Compound  Symmetry  System  Functional  Remark  Result
Li5CaAsO2  C2  F on O's site  ML-r2SCAN with HSE06 band edges  further charges may be stable  transition level ε(0/1+) measured from the VBM 2.19 eV
Na$_{2}$Sr$_{3}$(O$_{2}$)$_{4}$  C2/c, No. 15  -  ML-HSE06  -  predicted energy gap 4.75 eV
TaMn4SbW4N6  I-4m2  (100) surface  ML-LDA  -  vacuum work function 4.42 eV
TaS$_{2}$/1L-ZrSe$_{3}$  -  -  ML-r2SCAN+rVV10  -  unrelaxed work of separation W$_{sep}$ 0.32 J/m2
double perovskite Ba$_{2}$LuRuO$_{6}$  -  -  ML-HSE06  -  optical dielectric constant 5.18
Nb$_{3}$C$_{2}$H  R$\bar{3}$m, No. 166  -  ML-r2SCAN  -  electron-phonon resistivity at 300 K 22.2 μΩ-cm
Bi(01$\bar{1}$2)/1L-MoTe$_{2}$  -  -  ML-r2SCAN+rVV10  -  unrelaxed work of separation W$_{sep}$ 0.36 J/m2
PrOCl(001) (P4/nmm) on top of Ba$_{4}$As$_{2}$O(001) (I4/mmm)  -  -  ML-r2SCAN+rVV10 with HSE06 band edges  4f levels left out  VBO (film − the substrate) -4.34 eV
Rb$_{2}$Pb$_{4}$S$_{7}$(110) surface  P$\bar{1}$, No. 2  from the bulk band edges  ML-r2SCAN  -  ionisation energy 4.42 eV
(SiO$_{2}$)$_{0.947}$(Al$_{2}$O$_{3}$)$_{0.037}$(Y$_{2}$O$_{3}$)$_{0.016}$ glass  -  -  ML-HSE06  a learned potential made the glass  predicted band gap including tail states 6.24 eV
NaCa$_{2}$C$_{6}$S$_{2}$(10$\bar{1}$7) surface  R3m, No. 160  -  ML-RPBE  -  DFT-RPBE adsorption energy E$_{ads}$ of O -0.05 eV
Mn3PbO8  R-3m  -  ML-r2SCAN+U  -  effective mass of holes 4.3 m_e
CdZnMn$_{2}$Te$_{4}$  I$\bar{4}$2m, No. 121  Va$_{\mathrm{Te}}^{0}$, at the Te-rich extreme  ML-r2SCAN+rVV10  -  E$_{form}$ 3.31 eV
Mg$_{2}$GeSe$_{4}$  Pnma, No. 62  Ge$_{\mathrm{Se}}$  ML-r2SCAN with HSE06 band edges  further charges may be stable  transition level ε(0/1+) measured from the VBM 1.31 eV
RbHg$_{2}$O$_{2}$(10$\bar{1}$) surface  C2/m, No. 12  from the bulk band edges  ML-r2SCAN  -  ionisation energy 4.68 eV
ZnGa$_{2}$O$_{4}$(111) (Fd$\bar{3}$m) on top of SnS(110) (P4$_{2}$/mmc)  -  -  ML-r2SCAN+rVV10 with HSE06 band edges  -  VBO (film − the substrate) -3.01 eV
K$_{4}$Cr$_{2}$Co$_{4}$GeS$_{12}$  P1, No. 1  -  ML-HSE06  -  predicted energy gap 2.16 eV
monolayer PtTe2 on IrO2(110)  -  -  ML-r2SCAN+rVV10  -  unrelaxed work of separation W$_{sep}$ 1.19 J/m2
(Ga$_{2}$O$_{3}$)$_{0.486}$(Ta$_{2}$O$_{5}$)$_{0.419}$(HfO$_{2}$)$_{0.095}$ glass  -  -  ML-r2SCAN  a learned potential made the glass  static k value 13.7
Cs$_{4}$B$_{6}$Sn$_{5}$Sb$_{6}$  R3, No. 146  -  ML-r2SCAN  -  mean κ$_{lat}$ at room temperature with no phonon–isotope scattering (r2SCAN phonon BTE) 0.48 W/(m·K)
interface of SiGe (Ge content 12.5%) with SiSn (Sn content 6.25%), coherently strained to (001)-oriented Ge  -  -  ML-HSE06 with spin–orbit coupling  this method failed a lab check  VBO (first layer − the second layer) -0.01 eV
Na$_{6}$MgO$_{4}$  P6$_{3}$mc, No. 186  -  ML-HSE06  -  predicted energy gap 3.60 eV
ZnSc$_{2}$Te$_{4}$  Fd$\bar{3}$m, No. 227  Va$_{\mathrm{Te}}$, at the chemical potential limit most favorable to the defect  ML-r2SCAN with HSE06 band edges  further charges may be stable  formation energy (E$_{F}$ = E$_{g}$/2) 1.14 eV
Pr2AlP2  C2/m  -  ML-r2SCAN  -  ħω_p 2.56 eV